Surrogate-model predictions

| Crystal | Symmetry | System | Functional | Remark | Result |
|---|---|---|---|---|---|
| gallium(III) arsenide | - | fluorine substitutional on arsenic next to a silicon substitutional on gallium | ML-estimated HSE06 | shallow levels aren't counted | (−/+) transition level above the valence band 0.96 eV |
| wurtzite beryllia | - | yttrium substitutional on beryllium next to an oxygen monovacancy | ML-HSE06 | shallow levels aren't counted | (3−/2−) triple acceptor level above the valence band 8.4 eV |
| zinc-blende Si₀.₅Ge₀.₅ | - | phosphorus substitutional on germanium next to an interstitial manganese atom, atomically ordered alloy | ML-estimated HSE06 | shallow levels aren't counted | (0/+) donor level above the valence band 0.85 eV |
| MgO | Fm-3m | Sc on Mg's site next to interstitial N | ML-estimated HSE06 | shallow levels aren't counted | (2+/3+) triple donor level above the valence band 0.56 eV |
| 2H-tungsten diselenide | - | arsenic substitutional on tungsten next to a silicon substitutional on tungsten | ML-predicted HSE06 | shallow levels aren't counted | (2−/−) double acceptor level above the valence band 0.92 eV |
| 4H-silicon carbide | - | magnesium substitutional on silicon next to an interstitial nickel atom | ML-HSE06 | shallow levels aren't counted | (0/+) donor level above the valence band 0.25 eV |
| gallium(III) nitride | - | germanium substitutional on gallium next to an interstitial carbon atom | ML-predicted HSE06 | shallow levels aren't counted | (2+/3+) triple donor level above the valence band 0.58 eV |
| β-Si3N4 | P63/m | N on Si's site next to interstitial H | surrogate HSE06 | shallow levels aren't counted | (−/0) acceptor level above the valence band 2.81 eV |